A fitted model's guesses for known or invented materials (not simulated directly):

When Nb₄Co₉Ni₃ in R3, No. 146 is calculated with ML-r2SCAN meta-GGA, the average acoustic velocity is 3.30 km/s.
We ran ML-r2SCAN meta-GGA on NaPr2OsO6 in P21/c and found that its F_vib including zero-point energy at 100 K is 57.5 meV atom⁻¹.
When Mn₂Te₃Se in Pm, No. 6 is calculated with ML-r2SCAN+rVV10, the product of resistivity and electron mean free path along the least favourable axis is 31.6 ×10⁻¹⁶ Ω m².
We ran ML-r2SCAN meta-GGA on ScAl₂Cu in P4/mmm, No. 123 and found that its smallest intraband plasma frequency is 5.22 eV.
When HfZnIn2SiS6 in P21 is calculated with ML-r2SCAN meta-GGA, the energy offset of the second conduction band from the first is 0.16 eV.
When Na₂Mo₃F₂₀ in P3̄, No. 147 is calculated with ML-r2SCAN+U, the n-type DOS effective mass is 21.3 m_0.
We ran ML-r2SCAN meta-GGA on V₄AlC₂Sb in P6̄m2, No. 187 and found that its volume-normalised absorption cross-section of a small spherical particle in water over 700–1350 nm is 5.08 μm²/μm³.
We ran ML-r2SCAN+U on Cs4SrNi3F12 in R-3m and found that its ab-plane effective electron mass is 20.2 m_0.
We ran ML-r2SCAN+rVV10 with HSE06 band edges on a F substitutional on Se (FSe) in Ba₃P₂Se₈ in P2₁/c, No. 14 (remark: further charges may be stable) and found that its (0/−1) acceptor level below the conduction band is 0.91 eV.
When AlCr₃Te₆ in P3̄1c, No. 163 is calculated with ML-r2SCAN meta-GGA, the energy of the lowest non-ferromagnetic order relative to the ferromagnetic state is 13 meV per magnetic atom.
We ran ML-r2SCAN meta-GGA on Mg₄NiCo₅ in P6₃/mmc, No. 194 and found that its volume-normalised absorption cross-section of a small spherical particle in water over 700–1350 nm is 4.65 μm²/μm³.
When AgMgInTe₃ in Cm, No. 8 is calculated with ML-r2SCAN+rVV10 and r2SCAN, the max. thickness-mode k² is 0.34 %.